Predictions of a model fitted to DFT for real and hypothetical materials (not simulated directly)

| compound | symmetry | case | functional | site-exchange energy for two neighboring atoms [eV] |
|---|---|---|---|---|
| Hf2PdSb | No. 11 | Pd/Hf site exchange, charge: 0 | ML-r2SCAN | 2.20 |
| Sc3InB | No. 221 | B/In site exchange, charge: 0 | ML-r2SCAN | 2.82 |
| Na2Hf3V2PdO14 | No. 14 | Na/O site exchange, charge: 0 | ML-r2SCAN | 3.36 |
| TiTaNb4 | C2/m | Ti and Ta on each other's sites, charge: 0 | ML-r2SCAN | -0.20 |
| Ag2Au2Zn3 | No. 12 | Au/Zn site exchange, charge: 0 | ML-r2SCAN | 0.05 |
| C11H22INO2 | P21 | C and H on each other's sites, charge: 0 | ML-r2SCAN | 1.06 |
| CuSi2P3 | No. 36 | Si/Cu site exchange, charge: 0 | ML-r2SCAN | 1.77 |
| Ca2NiVP2 | No. 187 | V/Ni site exchange, charge: 0 | ML-r2SCAN | 1.68 |
| Sc2Ge2Te5 | No. 160 | Sc/Ge site exchange, charge: 0 | ML-r²SCAN+rVV10 | -0.05 |
| Ti5SiSb2 | Pnma | Si and Ti on each other's sites, charge: 0 | ML-r2SCAN | 2.85 |
| MgInAlS4 | No. 160 | In/Mg site exchange, charge: 0 | ML-r²SCAN+rVV10 | -0.01 |
| yttrium orthoniobate (YNbO4) | No. 12 | Y/Nb site exchange, charge: 0 | ML-r2SCAN | 2.22 |